Nd5V2O12 [C2/m] by ML-r²SCAN -> electron effective mass m* 7.6 m₀